Q: What does ML-r2SCAN meta-GGA give for Na₃Zr₅AlCu₆Au₉ (P3m1)?
A: The E_coh is 4.17 eV atom⁻¹.

Q: What does ML-r2SCAN meta-GGA give for NiV₃Sb₆ (R3)?
A: The E_coh is 3.51 eV atom⁻¹.

Task: estimate the ML-r²SCAN+rVV10 result for Br6BiSe12 (R-3).
Answer: E_coh 2.47 eV atom⁻¹

Task: estimate the ML-r2SCAN meta-GGA result for CuFeI (P2₁/m).
Answer: E_coh 3.26 eV atom⁻¹

Task: estimate the ML-r2SCAN meta-GGA result for Na₂NdAcO₂N₂H₂ (P3̄m1).
Answer: E_coh 4.61 eV atom⁻¹

Q: What does ML-r2SCAN meta-GGA give for Mo₂SiP (Imm2)?
A: The E_coh is 5.33 eV atom⁻¹.

Q: What does ML-r2SCAN meta-GGA give for Sc₅Te₄ (I4/m)?
A: The E_coh is 4.33 eV atom⁻¹.

Task: estimate the ML-r²SCAN+rVV10 result for SmTcH₂Br₈ (C2/m).
Answer: E_coh 3.20 eV atom⁻¹

Q: What does ML-r2SCAN meta-GGA give for Mg₂Pd₄GaGe (P4/mmm)?
A: The E_coh is 3.94 eV atom⁻¹.

Q: What does ML-r2SCAN meta-GGA give for CrMn₂Te₄ (C2/m)?
A: The E_coh is 3.19 eV atom⁻¹.

Task: estimate the ML-r2SCAN meta-GGA result for ZrCo₄Cd (F4̄3m).
Answer: E_coh 4.37 eV atom⁻¹

Q: What does ML-r²SCAN+rVV10 give for Li₂PbGeCl₈ (P1̄)?
A: The E_coh is 3.21 eV atom⁻¹.

Q: What does ML-r²SCAN+rVV10 give for CsKCdBr₄ (P2₁/m)?
A: The E_coh is 2.85 eV atom⁻¹.

Q: What does ML-r2SCAN meta-GGA give for CoW₂TeO₉ (P2₁)?
A: The E_coh is 5.58 eV atom⁻¹.

Q: What does ML-r2SCAN meta-GGA give for Ta₂Nb₄Cu₂₇W₃ (P4/mmm)?
A: The E_coh is 4.68 eV atom⁻¹.

Q: What does ML-r2SCAN meta-GGA give for Cr2As3P3S6O6 (Pbcm)?
A: The E_coh is 4.16 eV atom⁻¹.